Estimated by a model fitted to DFT

Crystal	Method	W_sep [J/m²]
C2/m CoGe(100) on Pm-3m LaPd3(100)	ML-predicted r2SCAN+rVV10	3.31
RbTbSe2(10-11) [R-3m] on BeS(110) [F-43m]	ML-predicted r2SCAN+rVV10	0.28